All values below are estimates from a machine-learned model of what the named method would give, not calculations or measurements. Some random noise has been added.

The ML-HSE06 value of the neutral-pair binding energy for the nearest-neighbour configuration of a single N vacancy and substitutional In on the B site in bulk hexagonal BN is about 4.4 eV.
ML-r2SCAN | the Pd_i defect at the boundary between Ge(001) and a film of YSb (remark: an idealized interface) | segregation energy | -1.13 eV
Method: ML-r2SCAN+rVV10; property: relaxed work of separation; structure: CuZn(110) in contact with ZrN(001) (rock salt structure) across an interface containing 5.3e14 N atoms per square centimetre (remark: this method has passed no lab check, and failed one on pairs that react); value: 2.6 J/m2.
If you need the relaxed film-substrate work of separation for an interface holding 2.2 atoms/nm² of S between TiN(001) and B-ended CuAl2-type Ta2B(001) (remark: not checked against measurements), ML-r2SCAN gives 0.4 J/m2.
We report the ML-HSE06 neutral binding energy (referenced to the two isolated neutral defects, positive if pairing is favoured) for Fe substituting for Si and the N_i defect on neighbouring sites in SiGe, ordered as zinc blende (the real alloy is random) as 1.8 eV.
Next is a film of TiN(001) on NiGe(210) (MnP structure) with 5.0 atoms/nm² of N at the interface (remark: not checked against measurements), where ML-r2SCAN puts the relaxed work of adhesion at 1.1 J/m².
Property: pair binding energy (neutral charge states, negative if unbound); system: the Nb adatom and an added Cr atom on top of the layer on neighbouring sites in monolayer MoSe2; ML-HSE06 value: about 0.8 eV.
According to ML-HSE06, the binding energy (separated minus paired, all defects neutral) for a defect pair in silicon with Sc substituting for Si next to Mo at an interstitial site equals 2.34 eV.
For the defect-pair binding energy (all species neutral, positive for attraction) of substitutional As on the W site in the first coordination shell of the B adatom in monolayer WS2, ML-HSE06 yields about 4.2 eV.
For substitutional Re on the Zn site directly beside the Hf_i defect in InGaZnO4, we find the ML-HSE06 binding energy (cost of moving the two defects far apart, all species neutral) to be about 0.9 eV.
With ML-HSE06, the vacancy-dopant cluster binding energy (amount by which the neutral cluster lies below all its isolated neutral parts) for a complex of one vacancy and three N and one P on adjoining lattice sites in germanium is 6.73 eV.
Here the relaxed film-substrate work of separation for the Sb(0001)/HfO2(-111) (baddeleyite structure) boundary decorated with 3.8e14 Cl atoms per square centimetre (remark: this method failed a lab check: a work of adhesion's change between two substrates) is given by ML-r2SCAN+rVV10 as 0.5 J/m².
ML-r2SCAN predicts the relaxed work of separation (impurity left on the energetically preferred surface) for a film of K(110) on Co2Si-type Ni2Si(100) with a sheet density of 3.9e14 N atoms per cm² at the interface (remark: not checked against measurements) to be 1.49 J/m2.
Method: ML-r2SCAN; property: segregation energy (best interface site versus semiconductor bulk, negative values favour pile-up); structure: an interface between Zr2Cu (relaxed from COD 1524981) and Si(001) containing vanadium at an interstitial site (remark: an idealized interface); value: -1.76 eV.
